Within ML-r2SCAN+U, TaV$_5$Sn$_2$MoO$_{12}$ (Fm$\bar{3}$m) is found to have a conduction-band effective mass of 2.61 m₀.
Within ML-r²SCAN, RbSbTeO6 (P312) is found to have a conduction-band effective mass of 0.52 m₀.
Within ML-r²SCAN, ZnF$_2$·H$_2$O (Cmcm) is found to have a conduction-band effective mass of 0.47 m₀.
Within ML-r2SCAN+rVV10, Ge$_8$H$_{16}$NaNO (P$\bar{1}$) is found to have a conduction-band effective mass of 0.85 m₀.
Within ML-r2SCAN+rVV10, Sr$_5$P$_2$As$_2$ (Cmce) is found to have a conduction-band effective mass of 1.16 m₀.
K6H5Cl (C2/m) was studied in ML-r2SCAN+rVV10, where its conduction-band effective mass equals 0.79 m₀.
Li$_4$RhIrO$_6$ (P$\bar{1}$) was studied in ML-r²SCAN, where its conduction-band effective mass equals 9.3 m₀.
Within ML-r2SCAN, without spin-orbit coupling, over all directions, RbZrTaO$_4$ (P6$_3$/mmc) is found to have a conduction-band effective mass of 1.31 m₀.